Properties predicted by machine learning for materials that may not exist (not first-principles results):

When a neutral N vacancy in orthorhombic Hf3Ta6V6SeN16 [Pmma] (N-rich) is calculated with ML-r2SCAN, the formation energy is 1.34 eV.

We ran ML-HSE06+D3 on a neutral S vacancy in monoclinic Hf2TiS6 [C2/m] (S-rich) and found that its formation energy is 2.67 eV.

When a neutral Cu vacancy in ErCu4Be [P-6m2] (Cu-rich) is calculated with ML-r2SCAN, the formation energy is 1.21 eV.

When a neutral O vacancy in rhombohedral SZO [R-3c] (O-rich) is calculated with ML-r2SCAN, the formation energy is 6.99 eV.

When a neutral Co vacancy in Mg2CoPdIr2 [Ama2] (Co-rich) is calculated with ML-r2SCAN, the formation energy is 1.20 eV.

We ran ML-r2SCAN+U on a neutral O vacancy in triclinic BiCoO(PO4) [P-1] (O-rich) and found that its formation energy is 4.33 eV.

We ran ML-r2SCAN on a neutral Zr vacancy in monoclinic YZr3F15 [C2/c] (Zr-rich) and found that its formation energy is 16.49 eV.

When a neutral N vacancy in orthorhombic AlGe2N3 [Pmn21] (N-rich) is calculated with ML-r2SCAN, the formation energy is 3.17 eV.

We ran ML-r2SCAN on a neutral O vacancy in triclinic Cd4Hf3TiO12 [P-1] (O-rich) and found that its formation energy is 4.70 eV.

We ran ML-r2SCAN on a neutral Ta vacancy in tetragonal TaNi2B2 [I4/mmm] (Ta-rich) and found that its formation energy is 3.83 eV.

When a neutral Ba vacancy in Ba8P5Br [I-4] (Ba-rich) is calculated with ML-r2SCAN+rVV10, the formation energy is 3.78 eV.

We ran ML-r2SCAN on a neutral N vacancy in orthorhombic La2WN4 [Fddd] (N-rich) and found that its formation energy is 3.10 eV.

We ran ML-r2SCAN on a neutral Zr vacancy in trigonal Mg2ZrN2 [P-3m1] (Zr-rich) and found that its formation energy is 3.80 eV.

We ran ML-r2SCAN on a neutral N vacancy in orthorhombic Sc2NbN3 [Pnma] (N-rich) and found that its formation energy is 3.27 eV.

When a neutral Ta vacancy in tetragonal FeTa5 [I4/mcm] (Ta-rich) is calculated with ML-r2SCAN, the formation energy is 3.16 eV.

We ran ML-r2SCAN+rVV10 on a neutral Se vacancy in tetragonal Ba2SeS [I-42d] (Se-rich) and found that its formation energy is 5.01 eV.

When a neutral As vacancy in monoclinic AsTeS3 [P21/m] (As-rich) is calculated with ML-r2SCAN, the formation energy is 0.75 eV.

When a neutral O vacancy in orthorhombic SrCuO2 (O-rich) is calculated with ML-r2SCAN, the formation energy is 2.85 eV.

When a neutral S vacancy in cubic Cu3Zr3S8 [P4332] (S-rich) is calculated with ML-r2SCAN, the formation energy is 2.34 eV.

We ran ML-r2SCAN+rVV10 on a neutral Se vacancy in cubic Na2Pb2Se3 [I213] (Se-rich) and found that its formation energy is 2.60 eV.

When a neutral Te vacancy in orthorhombic Ra4Sb2Te [Pnma] (Te-rich) is calculated with ML-r2SCAN+rVV10, the formation energy is 4.48 eV.

We ran ML-r2SCAN on a neutral Sr vacancy in hexagonal CdZrHf2Sr2 [P63/mmc] (Sr-rich) and found that its formation energy is 1.46 eV.

When a neutral Se vacancy in trigonal Bi2Ge2Te2Se3 [P-3m1] (Se-rich) is calculated with ML-r2SCAN, the formation energy is 1.95 eV.

We ran ML-r2SCAN on a neutral Ni vacancy in rhombohedral Ni9In6Si10 [R-3m] (Ni-rich) and found that its formation energy is 1.09 eV.